Estimated by a model fitted to DFT

Compound  Space group  System  Theory  Remark  Result
anatase TiO₂  #141  Y-W pair (Y_Ti–W_Ti)  estimated hybrid DFT (HSE06)  -  binding energy (positive if they attract) (between neutral defects) 2.71 eV
β-Ga₂O₃  #12  Mo-Al pair (Mo_Ga–Al_Ga)  estimated hybrid DFT (HSE06)  -  binding energy (positive if they attract) (Al_Ga(0) + Mo_Ga(+1) → Al_Ga–Mo_Ga(+1)) -0.02 eV
monoclinic ZrO2  P21/c  P on O's site next to interstitial Ni  surrogate hybrid DFT (HSE06)  shallow levels aren't counted  transition level above valence band (+6/+5) 1.71 eV
c-BN  -  Ni-Si pair (Niᵢ–Si_B)  surrogate hybrid DFT (HSE06)  -  binding energy (positive if they attract) (Si_B(+1) + Ni_i(-1) → Si_B–Ni_i(0)) 1.85 eV